Estimates, from a fitted model

# ML-estimated volume per atom [Å³]; ML-estimated highest zone-center phonon frequency [meV]
YbNiRh 15.95, 29.5
K2Pt6O13 12.98, 87.6
La2(SO4)3 (lanthanum sulphate) 13.88, 153
CrSr2O5 15.36, 116
TbCuSi2 17.05, 47.2
FeH6C4S6 15.19, 347
Mg2Co2S5 17.65, 49.9
MgH4(IO)2 17.56, 338
RbSmSnSe4 31.6, 30.2
C2Rh 9.91, 139
NaSb4S5F 23.8, 46.2
Cs2TaAgSe4 [Fddd] 35.2, 34.8
KNb3Cd3O11 [P21/c] 13.33, 105
Pr5Yb2I9 38.5, 21.0
Tm(FeI)2 24.7, 31.6
F5HfNO2Rb2 16.73, 142